# Approximate values from a learned model (not first-principles results)

| Compound | Method | Remark | Formation energy [eV per atom] |
|---|---|---|---|
| amorphous (WO3)0.65(SrO)0.17(SiO2)0.13(HfO2)0.05 | ML-r2SCAN+rVV10 | a learned potential made the glass | -2.56 |
| amorphous Zr55Mg45 oxide | ML-r2SCAN+rVV10 | a learned potential made the glass | -3.39 |
| amorphous La84Si16 oxynitride with 16% N | ML-r2SCAN+rVV10 | a learned potential made the glass | -3.25 |
| amorphous TeO2–ZrO2–SnO2 (54 mol% TeO2, 38 mol% ZrO2, 8 mol% SnO2) | ML-r2SCAN+rVV10 | a learned potential made the glass | -2.12 |
| amorphous Hf41Y37Zr22 oxynitride with 32% N | ML-r2SCAN+rVV10 | a learned potential made the glass | -3.09 |
| amorphous (SiO2)0.817(Nb2O5)0.183 | ML-r2SCAN+rVV10 | a learned potential made the glass | -2.92 |
| amorphous Sb37Al24Zn24Ga15 oxide | ML-r2SCAN+rVV10 | a learned potential made the glass | -2.01 |
| amorphous (HfO2)0.763(SiO2)0.206(Al2O3)0.031 | ML-r2SCAN+rVV10 | a learned potential made the glass | -3.53 |
| amorphous Si89Ge7Na4 oxide | ML-r2SCAN+rVV10 | a learned potential made the glass | -2.87 |
| amorphous (Al2O3)0.786(BaO)0.214 | ML-r2SCAN+rVV10 | a learned potential made the glass | -3.25 |
| amorphous (Ta2O5)0.439(Nb2O5)0.316(HfO2)0.246 | ML-r2SCAN+rVV10 | a learned potential made the glass | -3.04 |
| amorphous Si0.54Zr0.31P0.15O0.75N0.88 | ML-r2SCAN+rVV10 | a learned potential made the glass | -2.03 |
| amorphous K59Sc31B10 oxide | ML-r2SCAN+rVV10 | a learned potential made the glass | -2.66 |
| amorphous Al70N20Cu10 (density 2.209 g/cm³) | ML-r2SCAN+rVV10 | a learned potential made the glass | -0.33 |
| amorphous (SnO2)0.7(SiO2)0.189(Ga2O3)0.056(Al2O3)0.056 | ML-r2SCAN+rVV10 | a learned potential made the glass | -2.07 |
| amorphous Sc0.36Ta0.33Si0.31O1.62N0.24 | ML-r2SCAN+rVV10 | a learned potential made the glass | -3.02 |
| amorphous Ge30Ga30Te40 | ML-r2SCAN+rVV10 | a learned potential made the glass | -0.10 |
| amorphous Mo67Ge28Al5 oxide | ML-r2SCAN+rVV10 | a learned potential made the glass | -2.16 |
| amorphous Sb31Ge28Si23Te18 | ML-r2SCAN+rVV10 | a learned potential made the glass | 0.14 |
| amorphous Ga68Cs32 oxide | ML-r2SCAN+rVV10 | a learned potential made the glass | -2.05 |
| amorphous Si0.53Hf0.24Zr0.23O1.71N0.19 | ML-r2SCAN+rVV10 | a learned potential made the glass | -3.05 |
| amorphous S71Si29 oxide | ML-r2SCAN+rVV10 | a learned potential made the glass | -2.01 |
| amorphous Ga17Ge15Sc68 | ML-r2SCAN+rVV10 | a learned potential made the glass | -0.42 |
| amorphous Zn50Nb38H12 (at.%, density 2.289 g/cm³) | ML-r2SCAN+rVV10 | a learned potential made the glass | 0.07 |
| amorphous Ni63Hf26Zr11 oxide | ML-r2SCAN+rVV10 | a learned potential made the glass | -2.63 |
| amorphous Zr30Si26Ge22Ti22 oxide | ML-r2SCAN+rVV10 | a learned potential made the glass | -2.95 |
| amorphous (TeO2)0.75(SiO2)0.1(ZnO)0.08(HfO2)0.07 | ML-r2SCAN+rVV10 | a learned potential made the glass | -1.48 |
| amorphous B44Na26Si24Zn6 oxide | ML-r2SCAN+rVV10 | a learned potential made the glass | -2.56 |
| amorphous (SiO2)0.883(B2O3)0.078(Na2O)0.039 | ML-r2SCAN+rVV10 | a learned potential made the glass | -2.89 |
| amorphous (SnO2)0.527(SiO2)0.374(Al2O3)0.099 | ML-r2SCAN+rVV10 | a learned potential made the glass | -2.34 |
| amorphous (Nb2O5)0.698(SiO2)0.276(Sc2O3)0.026 | ML-r2SCAN+rVV10 | a learned potential made the glass | -2.87 |
| amorphous Ni91Al5Nb4 oxide | ML-r2SCAN+rVV10 | a learned potential made the glass | -1.59 |